- amorphous SiTaLaON (32.8 at.% Si, 1.4 at.% Ta, 1.4 at.% La, 50.2 at.% O and 14.1 at.% N): ML-r²SCAN (remark: a learned potential made the glass) predicted band gap including tail states 3.08 eV